# Estimates from a network trained on simulations for materials that may not exist (not calculations)

With ML-r²SCAN, quasi-harmonic to first order, we obtain for LiCa2Si (space group P21/m, No. 11) a r²SCAN orientation-averaged coefficient of linear thermal expansion at 300 K of 18.4 ppm/K.
With ML-r²SCAN, quasi-harmonic to first order, we obtain for Zr2CSe (space group P63/mmc) a r²SCAN orientation-averaged coefficient of linear thermal expansion at 300 K of 7.2 ppm/K.